Surrogate-model predictions

Ir<sub>4</sub>Si<sub>5</sub>(001)/Zr(10-11) interface by surrogate r2SCAN+rVV10 -> interface separation energy 4.11 J/m²
orthorhombic CsPbBr<sub>3</sub>(010)/AlP(110) interface by surrogate r2SCAN+rVV10 -> interface separation energy 0.67 J/m²
Sb(01-15)/hexagonal CdS(11-20) interface by surrogate r2SCAN+rVV10 (remark: this method failed a lab check: work of separation) -> interface separation energy 0.45 J/m²
C2/m NbSb2(10-1) on P63/mmc Ru(10-10) by surrogate r2SCAN+rVV10 -> interface separation energy 2.86 J/m²